Estimated by a model fitted to DFT

Formula & Theory & Remark & Result \\
\hline
tetragonal TiH2 (112)/rhombohedral LaAlO3 (10-14) interface & surrogate r²SCAN+rVV10 & this method failed a lab check: work of separation & work of separation per unit area 1.9 J/m^2 \\
R-3c LaAlO3(01-12) on I-42m Cu2ZnGeS4(001) & surrogate r²SCAN+rVV10 & - & work of separation per unit area 1.2 J/m^2 \\
tetragonal RbN3 (112)/orthorhombic AlO2H (100) interface & surrogate r²SCAN+rVV10 & - & work of separation per unit area 0.4 J/m^2 \\
B2 TiRe (110)/cubic La2Hf2O7 (110) interface & surrogate r²SCAN+rVV10 & this method failed a lab check: work of separation & work of separation per unit area 1.3 J/m^2 \\
chalcopyrite AgAlTe2 (103)/monoclinic Ba2Bi2O5 (011) interface & surrogate r²SCAN+rVV10 & - & work of separation per unit area 0.6 J/m^2 \\
α-V2C (010)/monoclinic SrSiO3 (11-1) interface & surrogate r²SCAN+rVV10 & this method failed a lab check: work of separation & work of separation per unit area 1.2 J/m^2 \\
hexagonal ZnS (10-10)/monoclinic SrNb2O6 (011) interface & surrogate r²SCAN+rVV10 & - & work of separation per unit area 0.8 J/m^2 \\
I4/mmm In(101) on Pm-3m RuAl(110) & surrogate r²SCAN+rVV10 & - & work of separation per unit area 2.8 J/m^2 \\
TiAl-terminated Ti3AlC (111)/In (101) interface & surrogate r²SCAN+rVV10 & this method has passed no lab check, and failed one on pairs that react & interface separation energy 2.5 J/m^2 \\
C15 MgCu2 (110)/bcc Na (110) interface & surrogate r²SCAN+rVV10 & - & work of separation per unit area 1.3 J/m^2 \\
I4/mcm Ta5Si3(211) on Cmcm Zr3AlN(001) & surrogate r²SCAN+rVV10 & - & work of separation per unit area 3.5 J/m^2 \\
orthorhombic PtGe2 (110)/hexagonal WSe2 (0001) interface & surrogate r²SCAN+rVV10 & this method failed a lab check: work of separation & work of separation per unit area 0.3 J/m^2 \\
tetragonal Ga2AsP (100) [zincblende (110)]/monoclinic Sr2B2O5 (001) interface & surrogate r²SCAN+rVV10 & - & work of separation per unit area 1.2 J/m^2 \\
L12 NbIr3 (100)/hexagonal Cr2AlC (0001) interface & surrogate r²SCAN+rVV10 & - & work of separation per unit area 5.9 J/m^2 \\
tetragonal CoPt (101)/rutile IrO2 (101) interface & surrogate r²SCAN+rVV10 & - & work of separation per unit area 3.1 J/m^2 \\
hexagonal Zr5Si3 (10-10)/cubic LaPt2 (100) interface & surrogate r²SCAN+rVV10 & - & work of separation per unit area 3.2 J/m^2 \\
cubic ScS (100)/cubic FeRh (111) interface & surrogate r²SCAN+rVV10 & - & work of separation per unit area 2.1 J/m^2 \\
hexagonal Ti5Si3 (10-10)/tetragonal Nb5Ge3 (110) interface & surrogate r²SCAN+rVV10 & - & work of separation per unit area 4.3 J/m^2 \\
cubic LaRh2 (111)/WC-type MoP (0001) interface & surrogate r²SCAN+rVV10 & - & work of separation per unit area 3.6 J/m^2 \\
fcc Au (100)/orthorhombic NiGe (101) interface & surrogate r²SCAN+rVV10 & - & work of separation per unit area 2.5 J/m^2 \\
fcc Rh (110)/cubic YPt3 (110) interface & surrogate r²SCAN+rVV10 & - & work of separation per unit area 4.2 J/m^2 \\
hexagonal NiSb (10-11)/bcc Na (111) interface & surrogate r²SCAN+rVV10 & - & work of separation per unit area 1.4 J/m^2 \\
cubic LaH2 (111)/orthorhombic Fe3Al2Si4 (010) interface & surrogate r²SCAN+rVV10 & - & work of separation per unit area 2.1 J/m^2 \\
R-3m As(0001) on C2/m Hf2Te(001) & surrogate r²SCAN+rVV10 & - & work of separation per unit area 0.7 J/m^2 \\
cubic ZrN (100)/cubic BaNbO3 (100) interface & surrogate r²SCAN+rVV10 & - & work of separation per unit area 1.7 J/m^2 \\
orthorhombic BaPd (010)/skutterudite IrSb3 (110) interface & surrogate r²SCAN+rVV10 & this method failed a lab check: work of separation & work of separation per unit area 1.6 J/m^2 \\
monoclinic TaSb2 (20-1)/D03 LaMg3 (100) interface & surrogate r²SCAN+rVV10 & - & work of separation per unit area 2.1 J/m^2 \\
monoclinic NbSb2 (001)/SiC (111)A [F-43m] interface & surrogate r²SCAN+rVV10 & this method failed a lab check: work of separation & work of separation per unit area 3.5 J/m^2 \\
Sc(0001) on Li3PO4(010) (lithiophosphate structure) & surrogate r²SCAN+rVV10 & this method failed a lab check: a work of adhesion's change between two substrates & interface separation energy 0.9 J/m^2 \\
hexagonal SrCuAs (0001)/hexagonal MoTe2 (0001) interface & surrogate r²SCAN+rVV10 & - & work of separation per unit area 0.7 J/m^2 \\
cubic VH2 (111)/B27-TiB (101) interface & surrogate r²SCAN+rVV10 & - & work of separation per unit area 3.5 J/m^2 \\
fcc Co (111)/α-Ti3AlC2 (0001) interface & surrogate r²SCAN+rVV10 & - & work of separation per unit area 4.9 J/m^2 \\